Estimated by a model fitted to DFT

At the ML-predicted HSE06 level, a complex of a nickel interstitial defect and aluminum on the zirconium site (Niᵢ–Al_Zr) in baddeleyite (zirconium oxide) shows a complex binding energy (Al_Zr[−1] + Niᵢ[+1] → (Al_Zr-Niᵢ)[0], positive = bound) of 1.1 eV. According to ML-estimated HSE06, C on Si's site next to Mg on Si's site in diamond cubic Si [Fd-3m] has a complex binding energy (C_Si[0] + Mg_Si[−1] → (C_Si-Mg_Si)[−1], positive = bound) of 1.03 eV. At the estimated HSE06 level, a complex of niobium on the tungsten site and germanium on the tungsten site (Nb_W–Ge_W) in 2H-tungsten diselenide [P6₃/mmc, no. 194] shows a complex binding energy (Ge_W[−1] + Nb_W[−1] → (Ge_W-Nb_W)[−2], positive = bound) of -0.49 eV. According to surrogate HSE06, a complex of a carbon interstitial defect and aluminum on the zinc site (Cᵢ–Al_Zn) in sphalerite (zinc(II) sulfide) has a complex binding energy (Fermi level at the valence band maximum, positive = bound) of -0.88 eV. According to estimated HSE06, a complex of a hydrogen interstitial defect and tungsten on the silicon site (Hᵢ–W_Si) in disilicon dinitride oxide (Si₂N₂O) [Cmc2₁, no. 36] has a complex binding energy (W_Si[−1] + Hᵢ[−1] → (W_Si-Hᵢ)[−2], positive = bound) of 0.06 eV. At the ML-predicted HSE06 level, Re on Ga's site next to Y on Ga's site in wurtzite GaN [P63mc] shows a complex binding energy (Re_Ga[+1] + Y_Ga[0] → (Re_Ga-Y_Ga)[+1], positive = bound) of 0.22 eV. At the surrogate HSE06 level, a complex of an oxygen interstitial defect and boron on the tungsten site (Oᵢ–B_W) in tungstenite (tungsten disulphide) [P6₃/mmc, no. 194] shows a complex binding energy (B_W[0] + Oᵢ[0] → (B_W-Oᵢ)[0], positive = bound) of 0.99 eV. According to surrogate HSE06, a complex of yttrium on the hafnium site and indium on the hafnium site (Y_Hf–In_Hf) in polar orthorhombic hafnium dioxide [Pca2₁, no. 29] has a complex binding energy (In_Hf[0] + Y_Hf[0] → (In_Hf-Y_Hf)[0], positive = bound) of 0.75 eV. According to estimated HSE06, a complex of tin on the aluminum site and beryllium on the aluminum site (Sn_Al–Be_Al) in wurtzite aluminum nitride [P6₃mc, no. 186] has a complex binding energy (Be_Al[−1] + Sn_Al[+1] → (Be_Al-Sn_Al)[0], positive = bound) of 0.7 eV. According to estimated HSE06, a complex of an oxygen interstitial defect and beryllium on the molybdenum site (Oᵢ–Be_Mo) in 2H-molybdenum(IV) sulfide [P6₃/mmc, no. 194] has a complex binding energy (Be_Mo[0] + Oᵢ[0] → (Be_Mo-Oᵢ)[0], positive = bound) of 0.97 eV. According to estimated HSE06, Fe on Si's site next to Ge on Si's site in α-quartz SiO2 [P3221] has a complex binding energy (Fermi level in the middle of the gap, positive = bound) of 0.01 eV. According to ML-HSE06, Mo on Ga's site next to Zr on Ga's site in beta-Ga2O3 [C2/m] has a complex binding energy (neutral pair from neutral constituents, positive = bound) of 0.08 eV. At the surrogate HSE06 level, Be on Si's site next to Pt on C's site in 4H-SiC [P63mc] shows a complex binding energy (Fermi level at the valence band maximum, positive = bound) of 3.89 eV. According to estimated HSE06, a complex of a nitrogen interstitial defect and an iron interstitial defect (Nᵢ–Feᵢ) in diamond-cubic germanium has a complex binding energy (Feᵢ[0] + Nᵢ[0] → (Feᵢ-Nᵢ)[0], positive = bound) of 1.15 eV. At the ML-HSE06 level, Zn on Zr's site next to interstitial Ni in ZrSiO4 [I41/amd] shows a complex binding energy (Fermi level in the middle of the gap, positive = bound) of 1.76 eV. At the surrogate HSE06 level, Fe on In's site next to Zn on In's site in bixbyite In2O3 [Ia-3] shows a complex binding energy (Fermi level in the middle of the gap, positive = bound) of 0.05 eV. At the surrogate HSE06 level, a complex of silicon on the boron site and germanium on the boron site (Si_B–Ge_B) in hexagonal boron nitride shows a complex binding energy (Fermi level at the valence band maximum, positive = bound) of -0.81 eV. At the ML-HSE06 level, a complex of phosphorus on the nitrogen site and phosphorus on the nitrogen site (P_N–P_N) in beta-silicon nitride [P6₃/m, no. 176] shows a complex binding energy (P_N[0] + P_N[+1] → (P_N-P_N)[+1], positive = bound) of 0.79 eV. At the ML-predicted HSE06 level, Si on Te's site next to Sn on Cd's site in zinc-blende CdTe [F-43m] shows a complex binding energy (Si_Te[0] + Sn_Cd[+2] → (Si_Te-Sn_Cd)[+2], positive = bound) of 0.66 eV. According to estimated HSE06, a complex of zirconium on the indium site and lanthanum on the indium site (Zr_In–La_In) in IGZO (InGaZnO₄) [P2/m, no. 10] (an ordered alloy) has a complex binding energy (Fermi level at the conduction band minimum, positive = bound) of 0.15 eV. At the ML-predicted HSE06 level, a complex of lithium on the aluminum site and chlorine on the oxygen site (Li_Al–Cl_O) in α-aluminium oxide [R3̄c, no. 167] shows a complex binding energy (Fermi level at the conduction band minimum, positive = bound) of 1.12 eV. According to ML-HSE06, a complex of tin on the zinc site and phosphorus on the oxygen site (Sn_Zn–P_O) in wurtzite zinc(II) oxide [P6₃mc, no. 186] has a complex binding energy (neutral pair from neutral constituents, positive = bound) of 2.49 eV. At the estimated HSE06 level, a complex of a lithium interstitial defect and a lattice vacancy (Liᵢ–V_C) in diamond (carbon) shows a complex binding energy (V_C[−1] + Liᵢ[+1] → (V_C-Liᵢ)[0], positive = bound) of 4.79 eV.